Neural-network predictions for possibly hypothetical materials (not first-principles results).

ML-r2SCAN+rVV10 gives Cs2PbBr2Cl4 (I4/mmm) a mean electron effective mass of 0.5 m_e.

ML-r2SCAN+rVV10 gives Ga4In8Ba3Te21 (No. 31) a mean electron effective mass of 0.4 m_e.

ML-r2SCAN+U gives Al7Co3O13I (No. 161) a mean electron effective mass of 17 m_e.

ML-DFT-r2SCAN predicts that PdMgY2O6 (No. 14) has a mean electron effective mass of 3 m_e.